{"compound": "CaY/amorphous HfSiO4 stack", "method": "ML-DFT-r2SCAN", "remark": "a learned potential made the glass; this method failed a lab check", "effective work function [eV]": 3.64}
{"compound": "Pt3Pd/amorphous HfO2 stack, with 2 interfacial O atoms per nm²", "method": "ML-DFT-r2SCAN", "remark": "a learned potential made the glass; this method failed a lab check", "effective work function [eV]": 5.59}
{"compound": "W3Ca on amorphous Al2O3", "method": "ML-DFT-r2SCAN", "remark": "a learned potential made the glass; this method failed a lab check", "effective work function [eV]": 3.29}
{"compound": "Ir3Mo on amorphous HfO2 with 2 O/nm² between them", "method": "ML-DFT-r2SCAN", "remark": "a learned potential made the glass; this method failed a lab check", "effective work function [eV]": 4.79}
{"compound": "Ti3Tl/amorphous HfO2 stack, with 2 interfacial O atoms per nm²", "method": "ML-DFT-r2SCAN", "remark": "a learned potential made the glass; this method failed a lab check", "effective work function [eV]": 3.68}
{"compound": "Bi3Ir/amorphous ZrO2 stack", "method": "ML-DFT-r2SCAN", "remark": "a learned potential made the glass; this method failed a lab check", "effective work function [eV]": 4.30}
{"compound": "Bi3Ba on amorphous SiO2", "method": "ML-DFT-r2SCAN", "remark": "a learned potential made the glass; this method failed a lab check", "effective work function [eV]": 3.18}
{"compound": "Co3Cd/amorphous HfO2 stack", "method": "ML-DFT-r2SCAN", "remark": "a learned potential made the glass; this method failed a lab check", "effective work function [eV]": 3.89}
{"compound": "TaZr/amorphous Al2O3 stack", "method": "ML-DFT-r2SCAN", "remark": "a learned potential made the glass; this method failed a lab check", "effective work function [eV]": 3.71}
{"compound": "Rh3Pd on amorphous HfSiO4", "method": "ML-DFT-r2SCAN", "remark": "a learned potential made the glass; this method failed a lab check", "effective work function [eV]": 4.99}
{"compound": "crystalline MoZr on amorphous ZrO2", "method": "ML-DFT-r2SCAN", "remark": "a learned potential made the glass; this method failed a lab check", "effective work function [eV]": 3.62}
{"compound": "crystalline OsPt/amorphous HfO2 stack", "method": "ML-DFT-r2SCAN", "remark": "a learned potential made the glass; this method failed a lab check", "effective work function [eV]": 5.04}